{"formula": "F3 La2 Li1 N4 Si2", "sg": "C2/c", "xc": "ML-HSE06", "refractive index": 2.00}
{"formula": "Ca6ZrS8", "sg": "Fm-3m", "xc": "ML-HSE06", "refractive index": 2.15}
{"formula": "BaMg(O2)2", "sg": "P-1", "xc": "ML-HSE06", "refractive index": 1.71}
{"formula": "S3 Tl1 Y1", "sg": "Pna21", "xc": "ML-r2SCAN", "refractive index": 2.68}